Approximate values from a learned model for possibly hypothetical materials (not first-principles results)

Within ML-PBEsol with spin–orbit coupling, monoclinic Ag<sub>10</sub>Te<sub>7</sub>Au<sub>4</sub>S (space group C2/m) is found to have an electrical resistivity at 300 K of 80 μΩ cm. Within ML-HSE06 with spin–orbit coupling, an AlAsP (P fraction 0.9375)/Ge heterostructure (substrate: GaAs(110)) (remark: this method failed a lab check) is found to have a valence band offset ΔE<sub>v</sub> (positive if lower in the second layer) of -1.56 eV. Within ML-r2SCAN+rVV10, hexagonal BiAu<sub>3</sub>Pt<sub>2</sub>Pd<sub>4</sub> (space group P-6m2) is found to have a shear modulus G of 33.4 GPa. Within ML-r2SCAN, the (11-21) surface of hexagonal CdPtSc (space group P-62m) is found to have a specific surface energy of 1.14 J/m2. Within ML-DD-r2SCANH with spin-orbit coupling, triclinic Hg<sub>3</sub>MgAs<sub>16</sub> (space group P1) is found to have an estimated band gap of 0.86 eV. Within ML-r2SCAN, the (10-13) surface of hexagonal PdTiHf (space group P6<sub>3</sub>/mmc) is found to have a specific surface energy of 1.89 J/m2. Within ML-r2SCAN, the (001) surface of monoclinic Li<sub>2</sub>CrO<sub>4</sub>·H<sub>2</sub>O (space group P2<sub>1</sub>) (from the bulk band edges) is found to have an ionization energy of 7.58 eV. Within ML-r2SCAN, Fe/6H-SiC (000-1) is found to have an energy per unit interface area of 4.30 J/m2. Within ML-r2SCAN, orthorhombic CuSmBaS<sub>3</sub> (space group Pmc2<sub>1</sub>) is found to have a shear modulus G of 31.9 GPa. trigonal Pt<sub>4</sub>Pd<sub>5</sub>Sc<sub>4</sub> (space group P3m1) was studied in ML-r2SCAN, where its estimated band gap equals 0.00 eV. triclinic C<sub>11</sub>H<sub>13</sub>ClZr<sub>2</sub>O<sub>5</sub>S (space group P-1) was studied in ML-HSE06, where its estimated band gap equals 3.97 eV. Within ML-r2SCAN, hexagonal Hg<sub>3</sub>Er (space group P6<sub>3</sub>/mmc) is found to have a shear modulus G of 18.0 GPa.